Machine-learning estimates, not calculations

We ran estimated r2SCAN+rVV10 on trigonal Pr₂O₂S(01-11)/rhombohedral MgCN₂(01-12) and found that its ideal work of separation is 0.75 J m-2.

When hexagonal Co(10-10)/D0a Cu₃Al(001) is calculated with estimated r2SCAN+rVV10, the ideal work of separation is 4.18 J m-2.

When face-centered cubic Rh(110)/tetragonal Hf₃Ge₂(111) is calculated with estimated r2SCAN+rVV10, the ideal work of separation is 5.35 J m-2.

We ran estimated r2SCAN+rVV10 on orthorhombic Cr₃C₂(001)/tetragonal Cu₂HgGeS₄(001) (remark: this method failed a lab check: work of separation) and found that its ideal work of separation is 2.78 J m-2.

We ran estimated r2SCAN+rVV10 on body-centered cubic W(100)/hexagonal Ti(10-10) and found that its ideal work of separation is 5.7 J m-2.

We ran estimated r2SCAN+rVV10 on cubic LuPd(110)/cubic Ge(110) (remark: this method failed a lab check: work of separation) and found that its ideal work of separation is 2.44 J m-2.

We ran estimated r2SCAN+rVV10 on tetragonal Nb₅Se₄(100)/CaFe2O4-type SrY₂O₄(001) (remark: this method failed a lab check: work of separation) and found that its ideal work of separation is 0.94 J m-2.

When Cmce BaB2Se6(001) on R-3m NaYS2(0001) is calculated with estimated r2SCAN+rVV10, the ideal work of separation is 0.28 J m-2.

We ran estimated r2SCAN+rVV10 on Pm-3m ScPd3(100) on Fm-3m CaF2(111) (remark: this method failed a lab check: work of separation) and found that its ideal work of separation is 0.75 J m-2.

We ran estimated r2SCAN+rVV10 on tetragonal W₂B(211)/cubic BaMoO₃(100) and found that its ideal work of separation is 2.95 J m-2.

We ran estimated r2SCAN+rVV10 on trigonal MgBe₂N₂(10-11)/triclinic Te₃SeO₈(001) and found that its ideal work of separation is 0.74 J m-2.

We ran estimated r2SCAN+rVV10 on hexagonal LiPd(10-10)/hexagonal WSe₂(0001) (remark: this method failed a lab check: work of separation) and found that its ideal work of separation is 1.18 J m-2.

When a Re(0001)/LaInO₃(010) stack is calculated with estimated r2SCAN+rVV10 (remark: this method failed a lab check: a work of adhesion's change between two substrates), the ideal work of separation is 2.52 J m-2.

When P-62m Pt2Ge(10-10) on I4/mmm WSi2(101) is calculated with estimated r2SCAN+rVV10, the ideal work of separation is 3.4 J m-2.

When R-3c InF3(01-12) on I-42d MgSiAs2(100) is calculated with estimated r2SCAN+rVV10, the ideal work of separation is 1.63 J m-2.

When hcp Er(0001)/tetragonal Zr₂Ni(101) is calculated with estimated r2SCAN+rVV10, the ideal work of separation is 2.88 J m-2.